Estimated by a model fitted to DFT

| Compound | Method | Remark | Ideal work of separation [J m⁻²] |
|---|---|---|---|
| I4/mmm ZrH2(101) on Cmcm Nb2B3(010) | ML-r2SCAN+rVV10 | - | 3.5 |
| Pm-3n Nb3Sn(110) on F-43m TiNiSn(110) | ML-r2SCAN+rVV10 | this method failed a lab check: work of separation | 3.8 |